Estimates, from a fitted model

# ML-estimated band gap [eV]; ML-estimated formation enthalpy [eV per atom]; ML-estimated heat conductivity [W/mK]; ML-estimated bulk modulus [GPa]
WCrO6: 1.86, -1.8, 3.81, 35
ordered K0.5Na0.5PO3: 7.21, -2.6, 1.61, 34
CdCsGdS3: 3.51, -1.7, 0.99, 30
Ca4Se3O4: 2.19, -2.2, 2.86, 58
RbBC10F14: 4.26, -1.4, 1.50, 11
Co2Cu7O6: 1.73, -0.78, 3.30, 110
CrMg2SrN3: 1.18, -0.9, 3.47, 100
F2S7Cl6: 2.97, -0.39, 1.10, 7.7
Ni3Zn6Dy2Eu3S15: 1.60, -1.4, 1.26, 64
Zn0.79Cd0.21S: 3.22, -1.0, 5.4, 73
Pbam Bi2Ga0.8Fe1.2In2O9: 2.08, -1.7, 2.22, 120
Cu1.15Ag0.85ZnSnS4: 1.55, -0.55, 1.69, 64
AgYSi0.96Sn0.04O4: 4.00, -2.8, 1.90, 120
Cs2CdSnO4: 3.29, -1.7, 1.73, 51
TmAgS2: 2.50, -1.5, 1.12, 65
La3SmTa2O11: 4.36, -3.6, 1.43, 140
Sr0.999Eu0.001NiSi2O6: 4.74, -2.9, 3.76, 110
InYS3: 2.13, -1.5, 1.87, 59
LiGa0.9Sc0.1S2: 3.74, -1.3, 4.84, 48
SmNaTe2: 2.01, -1.5, 1.60, 30
CuTe4Au: 0.12, -0.09, 1.34, 43
NbHoSr2O6: 3.91, -3.4, 2.40, 140
Ir2NaTa3O12: 1.62, -2.3, 3.08, 180
Ga5SmC3O15: 5.29, -2.1, 2.48, 130